Machine-learning estimates for real and hypothetical materials (not first-principles results).

ML-r²SCAN run on crystalline ScS deposited on a-HfO2 (remark: a learned potential made the glass; this method failed a lab check) finished: effective work function = 3.39 eV
ML-r²SCAN run on crystalline Ru3Ir deposited on a-HfO2 (remark: a learned potential made the glass; this method failed a lab check) finished: effective work function = 4.68 eV
ML-r²SCAN run on largely disordered Ni3Hf deposited on a-HfSiO4, interfacial oxygen 7 nm⁻² (remark: a learned potential made the glass; this method failed a lab check) finished: effective work function = 4.58 eV
ML-r²SCAN run on crystalline Os3Ru deposited on a-HfO2, interfacial oxygen 2 nm⁻² (remark: a learned potential made the glass; this method failed a lab check) finished: effective work function = 4.79 eV
ML-r²SCAN run on Ir3Sc deposited on a-ZrO2, interfacial oxygen 7 nm⁻² (remark: a learned potential made the glass; this method failed a lab check) finished: effective work function = 4.75 eV
ML-r²SCAN run on AuPd on amorphous SiO2 (remark: a learned potential made the glass; this method failed a lab check) finished: effective work function = 4.94 eV
ML-r²SCAN run on MnZn deposited on a-Al2O3 (remark: a learned potential made the glass; this method failed a lab check) finished: effective work function = 3.87 eV
ML-r²SCAN run on crystalline HfW on amorphous HfO2 with 7 O/nm² between them (remark: a learned potential made the glass; this method failed a lab check) finished: effective work function = 3.75 eV
ML-r²SCAN run on crystalline Nb3Ta deposited on a-HfSiO4 (remark: a learned potential made the glass; this method failed a lab check) finished: effective work function = 4.08 eV
ML-r²SCAN run on Mo3Co deposited on a-SiO2 (remark: a learned potential made the glass; this method failed a lab check) finished: effective work function = 4.09 eV
ML-r²SCAN run on YSb on amorphous HfSiO4 (remark: a learned potential made the glass; this method failed a lab check) finished: effective work function = 3.71 eV
ML-r²SCAN run on crystalline WZr on amorphous HfO2 with 2 O/nm² between them (remark: a learned potential made the glass; this method failed a lab check) finished: effective work function = 3.69 eV
ML-r²SCAN run on Hf3Y deposited on a-Al2O3 (remark: a learned potential made the glass; this method failed a lab check) finished: effective work function = 3.48 eV
ML-r²SCAN run on GaAl deposited on a-HfSiO4 (remark: a learned potential made the glass; this method failed a lab check) finished: effective work function = 4.07 eV
ML-r²SCAN run on largely disordered CuHf deposited on a-Al2O3, interfacial oxygen 7 nm⁻² (remark: a learned potential made the glass; this method failed a lab check) finished: effective work function = 3.72 eV
ML-r²SCAN run on crystalline HfMoC2 deposited on a-SiO2 (remark: a learned potential made the glass; this method failed a lab check) finished: effective work function = 3.94 eV